Machine-learning estimates, not calculations

When tantalum dioxide (100) covered by PaIr₃(100) is calculated with estimated r2SCAN+rVV10, the ideal work of separation (W_sep) is 2.3 J m-2.